Surrogate-model predictions

## Sc$_2$C(10$\bar{1}$0) [P$\bar{3}$m1] on Ca$_3$SiO(110) [Pnma]
ML-predicted r²SCAN+rVV10 results
remark: this method failed a lab check: work of separation
ideal work of separation (W$_{sep}$): 1.23 J m⁻²

## Pt$_2$Si$_3$(10$\bar{1}$0) [P6$_3$/mmc] on Co$_2$FeAl(110) [Fm$\bar{3}$m]
ML-predicted r²SCAN+rVV10 results
ideal work of separation (W$_{sep}$): 3.25 J m⁻²

## Y$_4$C$_5$(010) [Pbam] on TaNi$_2$(112) [I4/mmm]
ML-predicted r²SCAN+rVV10 results
ideal work of separation (W$_{sep}$): 3.56 J m⁻²

## 4H SiC(11$\bar{2}$0) on MgTi$_2$O$_5$(110) [Cmcm]
ML-predicted r²SCAN+rVV10 results
ideal work of separation (W$_{sep}$): 2.29 J m⁻²

## Ni$_3$S$_2$(10$\bar{1}$1) [R32] on K$_2$PtS$_2$(001) [Immm]
ML-predicted r²SCAN+rVV10 results
remark: this method failed a lab check: work of separation
ideal work of separation (W$_{sep}$): 0.41 J m⁻²

## Ti$_8$C$_5$(01$\bar{1}$5) [R$\bar{3}$m] on AlN(10$\bar{1}$0) [P6$_3$mc]
ML-predicted r²SCAN+rVV10 results
remark: this method failed a lab check: work of separation
ideal work of separation (W$_{sep}$): 3.07 J m⁻²

## LuIr$_2$(110) [Fd$\bar{3}$m] on SbI$_3$(01$\bar{1}$2) [R$\bar{3}$]
ML-predicted r²SCAN+rVV10 results
remark: this method failed a lab check: work of separation
ideal work of separation (W$_{sep}$): 2.12 J m⁻²

## Pm-3m ZrRh3(110) on R-3m PdCoO2(01-12)
ML-predicted r²SCAN+rVV10 results
ideal work of separation (W$_{sep}$): 2.9 J m⁻²